Neither calculated nor measured, every value below is a machine-learned model's estimate of what the named method would find. Some random noise has been added.

For the defect-pair binding energy of a pair of adjacent defects in SiGe, ordered as zinc blende (the real alloy is random) comprising substitutional Re on the Ge site and a single Ga atom replacing Si (remark: all defects neutral), ML-HSE06 yields -0.36 eV.
For a system consisting of a dopant-vacancy complex of composition Sn3V in Ge (Fd-3m) with a single Ag interstitial attached, the ML-HSE06 capture energy (drop in energy on adding one neutral interstitial to the neutral cluster) is 2.46 eV.
What does ML-r2SCAN give for the work of separation (relaxed separated slabs minus the joined interface, per unit area, with the impurity on its preferred side) of the Ag(001)/FeB-type HfSi(111) interface with a sheet density of 1.5e15 S atoms per cm² (remark: not checked against measurements)? 1.29 J/m².
The entry for a pair of adjacent defects in wurtzite ZnO comprising Se on the O sublattice and one Al atom in an interstitial position records the ML-HSE06 binding energy (neutral pair relative to its separate neutral parts, positive if bound) as -0.7 eV.
